A fitted model's guesses for real and hypothetical materials

ML-r²SCAN, from the Fermi surface run on Li₈Ge (space group I4/mmm, tetragonal) finished: mean free-carrier plasma frequency ωpl = 4.38 eV
ML-r²SCAN, from the Fermi surface run on La₃CuO (space group Pnma, orthorhombic) finished: mean free-carrier plasma frequency ωpl = 2.10 eV
ML-r²SCAN+rVV10 run on Zn₃AlAs₃ (space group P4/nmm, tetragonal) finished: free-carrier plasma frequency = 1.60 eV
ML-DFT-r2SCAN run on TiTa₃Fe₈ (space group R3m, rhombohedral) finished: free-carrier plasma frequency = 3.29 eV